Predictions of a model fitted to DFT for materials that may not exist.

ML-r2SCAN+rVV10 predicts that YTh2Sb3Te in Cc has an E_f of -1.25 eV atom⁻¹.
ML-DFT-r2SCAN gives rhombohedral Mg₄CuAu₃ in #166 an estimated Eg of 0.00 eV.
ML-r2SCAN+rVV10 gives the (110) orthorhombic LiFe₂SBr₃ surface in #36 a surface energy of 0.29 J/m2.
ML-r2SCAN+rVV10 predicts that monolayer InSe on graphite has a Wad (unrelaxed) of 0.26 J/m2.
ML-r2SCAN with hybrid band edges gives the a-Ti₀.₆Ba₀.₄O₁.₆/4H-SiC heterojunction (remark: a learned potential made the glass; this method failed a lab check) a conduction band offset (Ti₀.₆Ba₀.₄O₁.₆ relative to 4H-SiC) of 0.16 eV.
ML-r2SCAN+rVV10 gives a-Bi₃₀As₁₄Se₅₆ (at.%) (remark: a learned potential made the glass) a mass density of 5.87 g cm⁻³.
ML-r2SCAN+rVV10 gives a-In₂₂Ta₁₈Se₆₀ (at.%) (remark: a learned potential made the glass) a formation energy of -0.67 eV atom⁻¹.
ML-DFT-r2SCAN gives ScAl4P12 in Im-3 a Drude plasma frequency of 2.33 eV.
ML-DFT-r2SCAN gives the (101̄) monoclinic Ca₆Sc₂Cr₄O₁₅ surface in #7 a surface energy of 1.42 J/m2.
ML-DFT-r2SCAN predicts that the (100) tetragonal Zr₂Zn₆Pd₂Au surface in #127 has a workfunction of 4.25 eV.
ML-DFT-r2SCAN predicts that monoclinic Li₄MgGe₂S₇ in #14 has a hole effective mass mh* of 1.78 mₑ.
ML-r2SCAN+rVV10 gives the (112̄8) trigonal K₂AgBaAsSe surface in #164 an IP of 2.88 eV.
ML-r2SCAN+rVV10 predicts that the Te_In + In_Te antisite pair in monoclinic Y₃InTe₆ in #12 (charge: 0) has an energy cost of swapping two nearby atoms of 2.73 eV.
ML-DFT-r2SCAN gives the Pt₃Al–a-ZrO₂ interface, with 7 interfacial O atoms per nm² (remark: a learned potential made the glass) a W_sep (unrelaxed) of 3.49 J/m2.
ML-r2SCAN+rVV10 with HSE06 band edges gives the ferroelectric orthorhombic ZrO₂(100)/AlGaN₂(010) [wurtzite (10-10)] interface a valence band offset ΔEv (positive if lower in AlGaN₂) of -1.48 eV.
ML-DFT-r2SCAN gives the (101̄) monoclinic FrBPH₂ surface in #6 an IP of 3.67 eV.